{"compound": "GeSb2Te4(0001) deposited on Sr3BiN(110)", "method": "ML-r2SCAN+rVV10", "remark": "this method failed a lab check", "work per unit area to separate the interface into two free surfaces [J m⁻²]": 0.6}
{"compound": "SrCl2(111) deposited on LaSeF(10-10)", "method": "ML-r2SCAN+rVV10", "remark": "this method failed a lab check", "work per unit area to separate the interface into two free surfaces [J m⁻²]": 0.5}
{"compound": "V2Se9(110) deposited on CaSe(100)", "method": "ML-r2SCAN+rVV10", "remark": "this method failed a lab check", "work per unit area to separate the interface into two free surfaces [J m⁻²]": 0.3}
{"compound": "Lu2O3(110) deposited on HfSiO4(100)", "method": "ML-r2SCAN+rVV10", "remark": "this method failed a lab check", "work per unit area to separate the interface into two free surfaces [J m⁻²]": 1.6}